Estimated by a model fitted to DFT

{"formula": "rhombohedral LaAlO3", "case": "complex of C on the Al site and a vacant La site", "xc": "estimated HSE06", "binding energy of the 0 complex [eV]": 1.49}
{"formula": "α-Al2O3", "case": "V_Al defect immediately neighbouring Li occupying one Al site", "xc": "ML-HSE06", "energy released by the reaction Li_Al(0) + v_Al(+1) → Li_Al–v_Al(+1) [eV]": 1.42}
{"formula": "zinc-blende GaAs", "sg": "F-43m", "case": "complex of N on the As site and substitutional Ti on the Ga sublattice", "xc": "estimated HSE06", "binding energy (positive if they attract) (N_As(0) + Ti_Ga(0) → N_As–Ti_Ga(0)) [eV]": 0.32}
{"formula": "beta-Ga2O3", "case": "gallium atom at an interstitial site paired with a potassium atom at an interstitial site", "xc": "surrogate HSE06", "binding energy, neutral complex from neutral partners [eV]": -0.17}
{"formula": "diamond cubic elemental silicon", "sg": "Fd-3m", "case": "substitutional Se impurity complexed with vanadium in an interstitial position", "xc": "surrogate HSE06 hybrid DFT", "binding energy (positive if they attract) (Fermi level at mid-gap) [eV]": 0.89}
{"formula": "tungstenite (WS2)", "sg": "P63/mmc", "case": "Se on S's site next to interstitial S", "xc": "surrogate HSE06", "binding energy (positive if they attract) (Fermi level at mid-gap) [eV]": -0.04}
{"formula": "ZnTe", "sg": "F-43m", "case": "iron at a zinc site next to a tin atom occupying a zinc site", "xc": "ML-predicted HSE06", "charge-conserving binding energy for Fe_Zn(0) + Sn_Zn(+2) → Fe_Zn–Sn_Zn(+2) [eV]": 0.11}
{"formula": "zinc-blende GaP", "case": "first-neighbour pair formed by a vacant Ga site and a single Ta atom replacing Ga", "xc": "ML-predicted HSE06", "charge-conserving binding energy for Ta_Ga(+2) + v_Ga(-1) → Ta_Ga–v_Ga(+1) [eV]": 1.12}
{"formula": "CuAu-type InGaAs2", "case": "W_In substitution next to a W_In substitution, an ordered alloy", "xc": "surrogate HSE06", "binding energy of the complex formed via W_In(+1) + W_In(+1) → W_In–W_In(+2) [eV]": 0}
{"formula": "hafnon, HfSiO4", "case": "Mo at a site normally held by Si adjacent to the W-on-Si substitution", "xc": "surrogate HSE06", "pair binding energy for a Fermi level at mid-gap [eV]": 0.23}
{"formula": "α-quartz SiO2", "sg": "P3221", "case": "Fe on the Si site next to interstitial O", "xc": "surrogate HSE06", "binding energy associated with Fe_Si(-1) + O_i(0) → Fe_Si–O_i(-1) [eV]": 0.69}
{"formula": "InGaZnO4", "sg": "P2/m", "case": "Nb on In's site next to W on In's site, an ordered alloy", "xc": "ML-estimated HSE06", "equilibrium binding energy at the valence band's top [eV]": -1.3}
{"formula": "wurtzite ZnO", "case": "As on O's site next to Mg on Zn's site", "xc": "surrogate HSE06", "binding energy of the complex formed via As_O(0) + Mg_Zn(0) → As_O–Mg_Zn(0) [eV]": -0.11}
{"formula": "rutile TiO2", "sg": "P42/mnm", "case": "Sn occupying one Ti site directly beside one Cu atom in an interstitial position", "xc": "ML-predicted HSE06", "neutral complex dissociation energy [eV]": -0.02}
{"formula": "ZB InP", "case": "interstitial Na beside Cl substituting for P", "xc": "surrogate HSE06", "binding energy (positive if they attract) (Fermi level at the conduction band's bottom) [eV]": 0.14}
{"formula": "baddeleyite (ZrO2)", "case": "Mn_i-O_i complex", "xc": "surrogate HSE06", "binding energy (positive if they attract) (Mn_i(+3) + O_i(0) → Mn_i–O_i(+3)) [eV]": 0.41}
{"formula": "4H-SiC", "sg": "P63mc", "case": "Lu on C's site next to interstitial C", "xc": "estimated HSE06", "binding energy (positive if they attract) (Lu_C(0) + C_i(+1) → Lu_C–C_i(+1)) [eV]": 2.4}
{"formula": "β-Si3N4", "case": "interstitial Li next to interstitial O", "xc": "surrogate HSE06", "pair binding energy at total charge +1 [eV]": 0.58}
{"formula": "diamond-cubic Ge", "sg": "Fd-3m", "case": "vanadium in an interstitial position paired with a substitutional O atom", "xc": "estimated HSE", "binding energy of the complex for (O(Ge)–vanadium(i))⁺¹ from O(Ge)⁰ + vanadium(i)⁺¹ (> 0 is attractive) [eV]": 1.82}
{"formula": "orthorhombic Si2N2O", "case": "vacancy of N next to interstitial Ni", "xc": "ML-HSE06", "pair binding energy at total charge -2 [eV]": 1.95}
{"formula": "quartz-type GeO2", "case": "Hf_Ge-Mg_Ge pair", "xc": "surrogate HSE06", "reaction energy gain for Hf_Ge(0) + Mg_Ge(-1) → Hf_Ge–Mg_Ge(-1) [eV]": 0.55}
{"formula": "wurtzite GaN", "sg": "P63mc", "case": "Sb on Ga's site next to interstitial F", "xc": "ML-estimated HSE06", "pair binding energy (Sb_Ga(+2) + F_i(-1) → Sb_Ga–F_i(+1)) [eV]": 1.06}
{"formula": "diamond (C)", "case": "nearest-neighbour configuration of one F atom in an interstitial position and a single Na atom replacing C", "xc": "ML-predicted HSE06", "complex binding energy with E_F at the valence band's top [eV]": 4.23}
{"formula": "polar orthorhombic HfO2", "case": "complex of Ag replacing a Hf atom and Mo at a Hf site", "xc": "ML-HSE06", "pair binding energy (Ag_Hf(-2) + Mo_Hf(+2) → Ag_Hf–Mo_Hf(0)) [eV]": 1.04}
{"formula": "bixbyite Y2O3", "case": "complex of one H atom in an interstitial position and interstitial Li at nearest-neighbour separation", "xc": "surrogate HSE06", "neutral binding energy [eV]": 4.02}
{"formula": "bixbyite In2O3", "case": "C occupying one In site paired with a single Hf atom replacing In at nearest-neighbour distance", "xc": "ML-estimated HSE06", "stabilization energy of the pair in C_In(+1) + Hf_In(+1) + e⁻ → C_In–Hf_In(+1) [eV]": 0.18}
{"formula": "Hf0.5Zr0.5O2 in hafnia's polar orthorhombic form, with Hf and Zr in alternate (001) planes", "case": "Na in place of one Hf atom next to a H interstitial", "xc": "surrogate HSE06", "neutral complex dissociation energy [eV]": 4.97}
{"formula": "zinc-blende GaSb", "case": "one La atom in place of a host Ga atom and the Cl_Sb substitutional defect side by side", "xc": "surrogate HSE06", "defect-pair binding energy for Cl_Sb(+2) + La_Ga(0) → Cl_Sb–La_Ga(+2) [eV]": 0.67}
{"formula": "cubic ceria", "case": "Sc atom occupying a Ce lattice site paired with an interstitial vanadium atom", "xc": "ML-predicted HSE06", "E_bind (neutral pair from neutral constituents, energy released on pairing) [eV]": 3.17}
{"formula": "zinc-blende ZnS", "sg": "F-43m", "case": "Y on Zn's site next to interstitial O", "xc": "surrogate HSE06", "stabilization energy of the pair in Y_Zn(+1) + O_i(-2) → Y_Zn–O_i(-1) [eV]": 1.5}
{"formula": "bulk hexagonal BN", "case": "Zn on the B sublattice paired with the Ga-on-B substitution at nearest-neighbour distance", "xc": "ML-HSE06", "binding energy (positive if they attract) (between neutral defects) [eV]": 0.26}
{"formula": "bulk 2H-MoS2", "case": "O on the S site beside Al substituting for Mo", "xc": "ML-HSE06", "binding energy (Fermi level at the conduction band's bottom) [eV]": 0.26}